Estimated by a model fitted to DFT

Formula & Theory & Remark & Work of separation per unit area [J m-2] \\
\hline
Fd-3m Ti2C(111) on Pnnm InS(101) & estimated r²SCAN+rVV10 & this method failed a lab check: work of separation & 3.67 \\
Pm-3m SrTiO3(110) on Pnma LaRhO3(001) & estimated r²SCAN+rVV10 & - & 3.01 \\